# Machine-learning estimates for possibly hypothetical materials (not calculations)

Calculations on orthorhombic Y-Nd compound Y$_3$Nd$_5$ [Cmcm] with ML-DFT (r2SCAN) yield a crystal density of 5.9 g/cm³. With ML-DFT (r2SCAN), we obtain for tetragonal Pr$_2$Zr$_3$C$_2$N$_3$ [I4/mmm] a crystal density of 7.0 g/cm³. Calculations on LaZrN2 [R-3m] with ML-DFT (r2SCAN) yield a crystal density of 7.3 g/cm³. With ML-DFT (r2SCAN), we obtain for trigonal GaAlTeO$_6$ [P$\bar{3}$1c] a crystal density of 6.0 g/cm³. With ML-DFT (r2SCAN), we obtain for Ta8Fe3Ni6Pd6Pt15 [I4/mmm] a crystal density of 16 g/cm³. Calculations on hexagonal Li$_8$Al$_{12}$Si$_5$ (lithium aluminum silicide) [P$\bar{6}$2m] with ML-DFT (r2SCAN) yield a crystal density of 2.1 g/cm³. With ML-r2SCAN+rVV10, we obtain for rhombohedral Tb$_2$AlSbTe$_3$Se$_3$ [R$\bar{3}$m] a crystal density of 5.9 g/cm³. With ML-DFT (r2SCAN), we obtain for triclinic Dy$_3$Se$_{12}$Ni [P$\bar{1}$] a crystal density of 6.3 g/cm³. With ML-r2SCAN+rVV10, we obtain for trigonal AgPbBiCl$_6$ (silver lead bismuth chloride) [P$\bar{3}$1c] a crystal density of 4.8 g/cm³. With ML-r2SCAN+U, we obtain for Ag3(TaO4)2(O2)4 [C2/m] a crystal density of 5.1 g/cm³. With ML-DFT (r2SCAN), we obtain for Ba8Sr21Ca3Ni4 [Fm-3m] a crystal density of 3.0 g/cm³. Calculations on rhombohedral ordered Sr$_2$MnSn$_{2.4}$Ge$_{1.6}$Pt$_3$ [R$\bar{3}$m] with ML-DFT (r2SCAN) yield a crystal density of 9.0 g/cm³.